Values estimated by a neural network:

| crystal | space group | theory | real part of the refractive index |
|---|---|---|---|
| LaSn3SiP3S12 | P1 | ML-r²SCAN and HSE06 | 2.55 |
| BaGa2Te2Se2 | R-3 | ML-HSE06 | 2.53 |
| KLi2MoF6 | P-1 | ML-r²SCAN+U and HSE06 | 1.431 |
| SnGe2SbAsS3 | P-1 | ML-HSE06 | 3.31 |
| BaSrZnSi2O7 | P-42_1m | ML-HSE06, on the structure from r²SCAN+U, of the electrons alone, at long wavelengths | 1.68 |
| MgCd3O4 | P-43m | ML-r2SCAN | 2.17 |
| As2S3 | P2_1/c | ML-r²SCAN and r²SCAN+rVV10 | 2.62 |
| NiSn3F9 | Cc | ML-HSE06 | 1.80 |
| GaGeMoO6 | P42nm | ML-r²SCAN+U and HSE06 | 2.29 |
| CoAl2VO6 | R3 | ML-HSE06 | 2.09 |
| PrScTe3 | Pnma | ML-HSE06, of the electrons alone, at long wavelengths | 3.24 |
| Cd2TeS | I-42d | ML-r²SCAN and r²SCAN+rVV10 | 2.58 |